Estimated by a model fitted to DFT

Compound & Method & Remark & Interfacial work of separation [J m⁻²] \\
\hline
ZnAl$_2$Se$_4$(100) (I$\bar{4}$)/LiF(100) (Fm$\bar{3}$m) interface & estimated r²SCAN+rVV10 & - & 0.13 \\
Al(111) in contact with Ta-ended aluminium diboride-type TaB$_2$(0001) & estimated r²SCAN+rVV10 & this method has passed no lab check, and failed one on pairs that react & 4.1 \\
Ni$_3$C(01$\bar{1}$2) (R$\bar{3}$c)/PtSn$_2$(110) (Fm$\bar{3}$m) interface & estimated r²SCAN+rVV10 & - & 2.89 \\
Fm-3m TiC(100) on I-42m Cu2CdSnS4(001) & estimated r²SCAN+rVV10 & this method failed a lab check: work of separation & 0.85 \\
As(0001) (R$\bar{3}$m)/SrCaGe(101) (Pnma) interface & estimated r²SCAN+rVV10 & this method failed a lab check: work of separation & 0.96 \\
Ti$_8$Se$_3$(001) (C2/m)/NiSi(011) (Pnma) interface & estimated r²SCAN+rVV10 & - & 2.94 \\
BiVO$_4$(010) (C2/c)/TiS$_3$(001) (P2$_1$/m) interface & estimated r²SCAN+rVV10 & - & 0.28 \\
K(111) (Im$\bar{3}$m)/Bi$_2$Ru$_2$O$_7$(111) (Fd$\bar{3}$m) interface & estimated r²SCAN+rVV10 & - & 1.79 \\
ZnSiAs$_2$(101) (I$\bar{4}$2d)/BiCuS$_2$(001) (Pnma) interface & estimated r²SCAN+rVV10 & - & 0.37 \\
FeB(001) (Pnma)/RbAlF$_4$(100) (P4/mbm) interface & estimated r²SCAN+rVV10 & this method failed a lab check: work of separation & 0.44 \\
TaSi$_2$(0001) (P6$_4$22)/PaN(111) (Fm$\bar{3}$m) interface & estimated r²SCAN+rVV10 & - & 3.89 \\
Co(0001) on Si-ended CoSi(111) (FeSi structure) & estimated r²SCAN+rVV10 & this method has passed no lab check, and failed one on pairs that react & 3.93 \\
Fm-3m Au(110) on Pm-3m TbHg(110) & estimated r²SCAN+rVV10 & - & 2.86 \\
Fe$_3$Al(111) (Fm$\bar{3}$m)/BeTe(111)A (F$\bar{4}$3m) interface & estimated r²SCAN+rVV10 & this method failed a lab check: work of separation & 2.28 \\
Ce(111) in contact with TiO$_2$(110) (rutile type) & estimated r²SCAN+rVV10 & this method failed a lab check: a work of adhesion's change between two substrates & 2.78 \\
C2/m BiSe2(10-1) on I4/mmm Ca4As2O(101) & estimated r²SCAN+rVV10 & - & 1.14 \\
HfRu(111) (Pm$\bar{3}$m)/BaAgP(11$\bar{2}$0) (P6$_3$/mmc) interface & estimated r²SCAN+rVV10 & this method failed a lab check: work of separation & 2.54 \\
Y$_2$C(10$\bar{1}$4) (R$\bar{3}$m)/PtSn(10$\bar{1}$0) (P6$_3$/mmc) interface & estimated r²SCAN+rVV10 & - & 2.02 \\
Ag(111) in contact with TiSi-ended Mn5Si3-type Ti$_5$Si$_3$(0001) & estimated r²SCAN+rVV10 & this method has passed no lab check, and failed one on pairs that react & 2.29 \\
Cmcm Hf3AlN(010) on I41/amd Sn(101) & estimated r²SCAN+rVV10 & - & 3.23 \\
NiO(100) (Fm$\bar{3}$m)/FeAs$_2$(101) (Pnnm) interface & estimated r²SCAN+rVV10 & - & 1.07 \\
TbHg(110) (Pm$\bar{3}$m)/Os(10$\bar{1}$0) (P6$_3$/mmc) interface & estimated r²SCAN+rVV10 & - & 3.69 \\
Ca$_4$As$_2$O(001) (I4/mmm)/InAs(110) (F$\bar{4}$3m) interface & estimated r²SCAN+rVV10 & - & 0.55 \\
P63/mcm Hf5Al3N(10-10) on I-42d ZnSnP2(110) & estimated r²SCAN+rVV10 & this method failed a lab check: work of separation & 2.33 \\